# Properties predicted by machine learning for known or invented materials (not simulated directly)

crystal, method, remark, "conduction band offset (CBO, barrier for electrons) [eV]"
a-P2O5 on top of monolayer WS2, ML-r2SCAN with hybrid band edges, a learned potential made the glass; this method failed a lab check, 2.28
a-Nb0.9B0.1O2.4 on top of Si, ML-r2SCAN with hybrid band edges, a learned potential made the glass; this method failed a lab check, 0.18
a-Si0.8Ti0.2O2 on top of monolayer MoTe2, ML-r2SCAN with hybrid band edges, a learned potential made the glass; this method failed a lab check, 1.14
a-P0.6Mg0.4O1.9 on top of AlGaAs2, ML-r2SCAN with hybrid band edges, a learned potential made the glass; this method failed a lab check, 2.78